Estimated by a model fitted to DFT

| compound | symmetry | case | functional | result |
|---|---|---|---|---|
| 4H-carborundum | P6_3mc, No. 186 | complex of a Sc atom occupying a Si lattice site and a Cl atom occupying a C lattice site | ML-predicted HSE | binding energy (positive if they attract) (Cl_C(0) + Sc_Si(-1) → Cl_C–Sc_Si(-1)) 1.08 eV |
| rhombohedral lanthanum aluminium oxide | R-3c, No. 167 | complex of a Lu atom occupying an Al lattice site and a Ca atom occupying a La lattice site | ML-estimated HSE | binding energy (positive if they attract) (Ca_La(-1) + Lu_Al(0) → Ca_La–Lu_Al(-1)) 0.15 eV |
| wurtzite GaN | P63mc | Hf on Ga's site next to a vacancy of N | ML-estimated HSE | binding energy (positive if they attract) (Hf_Ga(+1) + v_N(0) → Hf_Ga–v_N(+1)) 0.38 eV |
| elemental silicon | - | complex of a Na interstitial and Sb at a substitutional site | ML-estimated HSE | binding energy (positive if they attract) (between neutral defects) -0.05 eV |
| alpha-quartz silicon(IV) oxide | - | complex of a P atom occupying an O lattice site and a Be atom occupying a Si lattice site | ML-HSE | binding energy (positive if they attract) (Be_Si(-1) + P_O(0) → Be_Si–P_O(-1)) 3.42 eV |
| wurtzite ZnO | P63mc | Na on Zn's site next to interstitial Cl | ML-estimated HSE | binding energy (positive if they attract) (between neutral defects) 3.45 eV |
| cassiterite (tin(IV) oxide) | - | complex of a Sr atom occupying a Sn lattice site and an As atom occupying a Sn lattice site | estimated HSE | binding energy (positive if they attract) (As_Sn(+1) + Sr_Sn(0) → As_Sn–Sr_Sn(+1)) 0.92 eV |
| β-trisilicon tetranitride | - | complex of an As atom occupying a Si lattice site and an As atom occupying a N lattice site | ML-HSE | binding energy (positive if they attract) (As_N(0) + As_Si(-3) → As_N–As_Si(-3)) 1.47 eV |